Estimated by a model fitted to DFT

According to ML-predicted HSE06, the N-on-O substitution paired with the Mn-on-Ge substitution at nearest-neighbour distance in quartz-type GeO2 has a binding energy associated with Mn_Ge(+1) + N_O(0) → Mn_Ge–N_O(+1) of 0.61 eV.

According to ML-predicted HSE06, the first-neighbour pair formed by the As-on-N substitution and the Si-on-N substitution in wurtzite GaN has a binding energy of the -1 complex of 0.11 eV.